Output of a DFT surrogate for materials that may not exist:

We ran ML-r2SCANh on K6TaNb5O18 in Pm and found that its predicted band gap is 3.23 eV.

When Sm2Ca2Hg in F-43m is calculated with ML-r2SCAN+rVV10 (remark: 4f levels left out), the predicted band gap is 0.00 eV.